Estimates, from a fitted model

# ML-estimated electrical resistivity [μΩ·cm]; ML-estimated linear thermal expansion coefficient [ppm/°C]; ML-estimated volume per atom [Å³/atom]; ML-estimated bulk modulus [GPa]; ML-estimated thermal conductivity [W/(cm K)]
zirconium germanide Zr2Ge, 36 9 19.82 130 0.284
NbAlGa, 59 10 16.10 140 0.156
GdSiTa, 130 9 20.6 100 0.107
calcium chromium antimonide CaCr2Sb2, 62 15 22.7 56 0.133
TeSi3, 90 9 22.9 44 0.066
scandium hexaboride, 31 5.6 9.16 170 0.51
CaFe2AsP, 130 14 15.80 72 0.0384
ScZrTaNbC4, 53 7.7 11.88 240 0.234
SrNi2P, 29 14 17.81 80 0.293
Ti0.9Mg0.1Li, 57 22 18.56 42 0.159
RbGa2Co2 intermetallic, 80 22 22.3 36 0.104
TbAgAl intermetallic, 54 14 21.2 80 0.153
CeCr6, 59 10 14.47 130 0.128
P5Pd5Y4, 100 13 17.26 130 0.0497
lithium vanadium silicide LiVSi, 170 14 14.26 74 0.086
Co2FePt intermetallic, 9 11 12.48 210 0.84
dysprosium nickel carbide Dy4Ni3C5, 90 9 14.10 140 0.125
EuSnRh intermetallic (Pnma), 100 14 22.0 90 0.052
Sm(FeSi)2, 100 11 15.71 120 0.128
Yb0.85Y0.15, 37 23 40.1 18 0.0129
ytterbium silicide YbSi, 63 13 21.4 78 0.149
B2HoOs3, 120 6.5 13.31 270 0.124
Ho2GaCo2 intermetallic (P4/mbm), 110 12 18.49 90 0.0442
SmTl3Bi2 intermetallic, 58 19 28.9 45 0.135